Estimates, from a fitted model

# ML-estimated thermal conductivity k [W/(cm K)]; ML-estimated Debye θ [K]; ML-estimated volume per atom [Å³]; ML-estimated highest zone-centre phonon frequency [cm-1]
Sr3Hf2GeO9 = 0.033 480 12.98 813
CrGeSe3 = 0.028 230 22.2 347
Y-Fe compound YFe₆ = 0.17 380 14.14 317
potassium rubidium silver iodide (K₆Rb₂Ag₃I₁₁) = 0.0038 120 40.5 138
InAsO₄ = 0.11 390 12.81 960
CsNb(GeO₃)₃ [P6̄c2] = 0.019 380 15.97 989
Zn₂Ni₃Sb₄F₃₀ = 0.020 310 13.16 687
Hf-Ga-Ni compound HfGaNi = 0.13 340 15.41 255
iron copper oxide (Fe₄Cu₂O₇) = 0.060 460 10.82 652
Gd2.97Pb0.03Fe5O12 = 0.044 490 12.11 729
Sb2Ni3 = 0.24 300 15.44 269
ZnS₀.₉₈Se₀.₀₂ = 0.13 340 19.87 316
lithium sodium fluoride (Li₀.₂₅Na₀.₇₅F) = 0.08 510 11.44 339
PIF₆ = 0.013 160 17.19 909
Yb₀.₀₂MgSi₀.₈₅Ge₀.₁₅N₂O₀.₀₃ = 0.14 820 10.96 985
Ta4Se26Sn3Pt8 = 0.017 180 22.7 262